Surrogate-model predictions

formula & theory & remark & work of separation [J/m²] \\
\hline
P63/mmc InGaO3(0001) on Pm-3m CsAu(110) & surrogate r²SCAN+rVV10 & - & 0.73 \\
R-3m Bi4Se3(0001) on Fm-3m Co(110) & surrogate r²SCAN+rVV10 & - & 1.99 \\
BaSrTi$_2$O$_6$(110) (I4mm) [perovskite (100)]/Rb$_2$Se(110) (Fm$\bar{3}$m) & surrogate r²SCAN+rVV10 & - & 0.56 \\
P3121 Te(10-10) on Immm K2PtS2(011) & surrogate r²SCAN+rVV10 & - & 0.38 \\
Ir$_3$Si(001) (I4/mcm)/Sn$_2$S$_3$(001) (Pnma) & surrogate r²SCAN+rVV10 & this method failed a lab check: work of separation & 1.93 \\
TiAlN$_2$(001) (P4/mmm) [rock salt (100)]/InP(110) (F$\bar{4}$3m) & surrogate r²SCAN+rVV10 & this method failed a lab check: work of separation & 1.29 \\
ZrTe$_5$(021) (Cmcm)/Nb(110) (Im$\bar{3}$m) & surrogate r²SCAN+rVV10 & - & 2.15 \\
Ti$_3$AlC$_2$(0001) (P6$_3$/mmc)/ScSb(100) (Fm$\bar{3}$m) & surrogate r²SCAN+rVV10 & - & 2.73 \\
Nb$_3$Pt(100) (Pm$\bar{3}$n)/MoGe$_2$(001) (Pnma) & surrogate r²SCAN+rVV10 & - & 3.89 \\
TaRu(101) (P4/mmm)/VN(100) (Fm$\bar{3}$m) & surrogate r²SCAN+rVV10 & - & 3.2 \\
TaO$_2$(110) (P4$_2$/mnm)/ScGe(001) (Cmcm) & surrogate r²SCAN+rVV10 & - & 1.7 \\
Ta$_2$N(0001) (P$\bar{3}$1m)/HoTl(100) (Pm$\bar{3}$m) & surrogate r²SCAN+rVV10 & - & 3.89 \\
Ti$_2$O$_3$(11$\bar{2}$0) (R$\bar{3}$c)/BaAg$_5$(10$\bar{1}$0) (P6/mmm) & surrogate r²SCAN+rVV10 & - & 1.19 \\
Ba$_2$ZrS$_4$(001) (I4/mmm)/LiCl(100) (Fm$\bar{3}$m) & surrogate r²SCAN+rVV10 & - & 0.36 \\
Al$_2$O$_3$(0001) (R$\bar{3}$c)/CaMg$_2$Bi$_2$(0001) (P$\bar{3}$m1) & surrogate r²SCAN+rVV10 & - & 2.16 \\
CuZn(110)/zircon-type ScPO$_4$(100) stack & surrogate r²SCAN+rVV10 & this method failed a lab check: a work of adhesion's change between two substrates & 0.59 \\
Be(0001)/O-terminated delafossite-type PtCoO$_2$(01$\bar{1}$1) stack & surrogate r²SCAN+rVV10 & this method has passed no lab check, and failed one on pairs that react & 3.43 \\
Ce(111)/HfO$_2$(100) (polar orthorhombic hafnia type) stack & surrogate r²SCAN+rVV10 & this method failed a lab check: a work of adhesion's change between two substrates & 2.05 \\
YPt$_2$(111) (Fd$\bar{3}$m)/YSi$_2$(103) (I4$_1$/amd) & surrogate r²SCAN+rVV10 & - & 2.97 \\
LaMg$_3$(100) (Fm$\bar{3}$m)/PbTiO$_3$(100) (Pm$\bar{3}$m) & surrogate r²SCAN+rVV10 & this method failed a lab check: work of separation & 2.3 \\
Ca(111) on ZrSiO4(100) (zircon structure) & surrogate r²SCAN+rVV10 & this method failed a lab check: a work of adhesion's change between two substrates & 1.47 \\
RbDyO$_2$(10$\bar{1}$4) (R$\bar{3}$m)/PrOCl(001) (P4/nmm) & surrogate r²SCAN+rVV10 & - & 0.35 \\
WC(10$\bar{1}$1) (P$\bar{6}$m2)/BaZnOS(011) (Cmcm) & surrogate r²SCAN+rVV10 & this method failed a lab check: work of separation & 1.74 \\
IrGe(001) (Pnma)/ThN(100) (Fm$\bar{3}$m) & surrogate r²SCAN+rVV10 & - & 2.74 \\
P6/mmm YCu5(0001) on R-3m SnSb2Te4(0001) & surrogate r²SCAN+rVV10 & this method failed a lab check: work of separation & 1.47 \\
CdAs$_2$O$_6$(10$\bar{1}$0) (P$\bar{3}$1m)/Sr$_4$As$_2$O(001) (I4/mmm) & surrogate r²SCAN+rVV10 & - & 1.53 \\
P63mc InN(10-10) on P-3m1 SrMg2Sb2(10-11) & surrogate r²SCAN+rVV10 & - & 1.15 \\
Y(0001) on ZnGa2O4(001) (spinel structure) & surrogate r²SCAN+rVV10 & this method failed a lab check: a work of adhesion's change between two substrates & 2.48 \\
ZnO(0001)A (P6$_3$mc)/4H SiC(0001)A & surrogate r²SCAN+rVV10 & - & 5.24 \\
Fm-3m Ag(100) on P6/mmm AlB2(10-11) & surrogate r²SCAN+rVV10 & - & 1.89 \\
Rh(110) (Fm$\bar{3}$m)/Pd(100) (Fm$\bar{3}$m) & surrogate r²SCAN+rVV10 & - & 3.8 \\
Ge$_2$Sb$_2$Te$_5$(0001) (P$\bar{3}$m1)/NaRhO$_2$(10$\bar{1}$4) (R$\bar{3}$m) & surrogate r²SCAN+rVV10 & - & 0.66 \\